Estimates for ideal, clean interfaces

ML-predicted r2SCAN+rVV10 gives Li2S (110) [Fm-3m] covered by YGe (001) [Cmcm] (remark: this method failed a lab check: work of separation) a work of separation of 0.95 J/m².
ML-predicted r2SCAN+rVV10 predicts that Fm-3m Ir(111) on I4/mcm Zr2Si(101) has a work of separation of 4.9 J/m².
ML-predicted r2SCAN+rVV10 gives P41212 TeO2(101) on P4/nmm LaOCl(001) a work of separation of 0.29 J/m².
ML-predicted r2SCAN+rVV10 gives Cu2GeTe3 (101) [Imm2] covered by Mo2C (101) [Pbcn] a work of separation of 2.88 J/m².
ML-predicted r2SCAN+rVV10 predicts that Cu2MgSiSe4 (110) [Pmn21] covered by Ta2C (0001) [P-3m1] (remark: this method failed a lab check: work of separation) has a work of separation of 2.32 J/m².
ML-predicted r2SCAN+rVV10 predicts that YGe3 (010) [Cmcm] covered by Pb (100) [Fm-3m] has a work of separation of 1.49 J/m².
ML-predicted r2SCAN+rVV10 predicts that Cmcm AgCuS(010) on P-4m2 Si3Ge(110) [diamond structure (100)] has a work of separation of 1.77 J/m².
ML-predicted r2SCAN+rVV10 predicts that AuZn (111) [Pm-3m] covered by Co2MnSi (111) [Fm-3m] has a work of separation of 3.2 J/m².
ML-predicted r2SCAN+rVV10 gives C2/m TaTe2(20-1) on Pm-3m SrTl(111) a work of separation of 1.15 J/m².
ML-predicted r2SCAN+rVV10 gives P41212 Ti5Si4(100) on Fd-3m Ge(111) (remark: this method failed a lab check: work of separation) a work of separation of 2.59 J/m².
ML-predicted r2SCAN+rVV10 predicts that V2B3 (111) [Cmcm] covered by Bi4Se3 (0001) [R-3m] has a work of separation of 1.01 J/m².
ML-predicted r2SCAN+rVV10 predicts that Pnma Fe3C(110) on P6/mmm NbB2(10-11) has a work of separation of 3.46 J/m².
ML-predicted r2SCAN+rVV10 gives P63/mmc Ti(10-10) on I4/mcm TiSb2(110) a work of separation of 3.28 J/m².
ML-predicted r2SCAN+rVV10 predicts that Pm-3m AuZn(100) on P63/mcm Ti5Si3(10-10) has a work of separation of 3.52 J/m².
ML-predicted r2SCAN+rVV10 predicts that rutile-type RuO2 (110) with a Ta (110) overlayer (remark: this method has passed no lab check, and failed one on pairs that react) has a work of separation of 4.76 J/m².
ML-predicted r2SCAN+rVV10 gives MoO2 (10-1) [P21/c] covered by Au (110) [Fm-3m] a work of separation of 0.78 J/m².
ML-predicted r2SCAN+rVV10 gives Si (100) [Fd-3m] covered by CaCd2Sb2 (0001) [P-3m1] a work of separation of 1.28 J/m².
ML-predicted r2SCAN+rVV10 predicts that SiO2 (001) [P41212] covered by Li3P (0001) [P63/mmc] has a work of separation of 2.27 J/m².
ML-predicted r2SCAN+rVV10 gives Fm-3m Ac(111) on Cmcm CrB(111) a work of separation of 2.96 J/m².
ML-predicted r2SCAN+rVV10 predicts that OsP2 (101) [Pnnm] covered by PdAs2 (100) [Pa-3] (remark: this method failed a lab check: work of separation) has a work of separation of 2.76 J/m².
ML-predicted r2SCAN+rVV10 predicts that Co2MnAl (110) [Fm-3m] covered by Zr2Si (001) [I4/mcm] has a work of separation of 3.76 J/m².
ML-predicted r2SCAN+rVV10 gives Rh2O3 (001) [Pbcn] covered by Nb (110) [Im-3m] (remark: this method failed a lab check: work of separation) a work of separation of 5.12 J/m².
ML-predicted r2SCAN+rVV10 predicts that Cmcm BaPd(010) on Cmcm YSi(111) has a work of separation of 0.99 J/m².
ML-predicted r2SCAN+rVV10 predicts that TaTe2 (20-1) [C2/m] covered by LaGa2 (0001) [P6/mmm] has a work of separation of 1.81 J/m².
ML-predicted r2SCAN+rVV10 gives TaN-terminated TaN (10−11) (tungsten carbide type) with a Pb (111) overlayer (remark: this method has passed no lab check, and failed one on pairs that react) a work of separation of 1.64 J/m².
ML-predicted r2SCAN+rVV10 gives Mo3Te4 (10-11) [R-3] covered by NbB (010) [Cmcm] a work of separation of 2.61 J/m².
ML-predicted r2SCAN+rVV10 predicts that F-43m TiCoSb(110) on R-3m CuGaO2(11-20) has a work of separation of 1.63 J/m².
ML-predicted r2SCAN+rVV10 gives andalusite-type Al2SiO5 (001) with a Na (110) overlayer (remark: this method failed a lab check: a work of adhesion's change between two substrates) a work of separation of 0.94 J/m².
ML-predicted r2SCAN+rVV10 predicts that Nd2O2Te (103) [I4/mmm] covered by TiB (001) [Pnma] (remark: this method failed a lab check: work of separation) has a work of separation of 1.83 J/m².
ML-predicted r2SCAN+rVV10 predicts that MoTe2 (001) [P21/m] covered by Sc5Ge3 (10-11) [P63/mcm] has a work of separation of 1.14 J/m².
ML-predicted r2SCAN+rVV10 gives HfN (100) [Fm-3m] covered by Pt2Si (100) [I4/mmm] a work of separation of 2.72 J/m².
ML-predicted r2SCAN+rVV10 gives Ar (100) [Fm-3m] covered by ZrC (100) [Fm-3m] (remark: this method failed a lab check: work of separation) a work of separation of 0.19 J/m².